* C3 Ca3 Se1 [Cmmm, orthorhombic], (111) facet: ML-r²SCAN predicted gap at face 1.04 eV